According to ML-r2SCAN with HSE06 band edges, a Cr_Ga center in GaAlO3 in Pna2_1 (remark: further charges may be stable) has a (0/+) donor level above the valence band of 2.66 eV.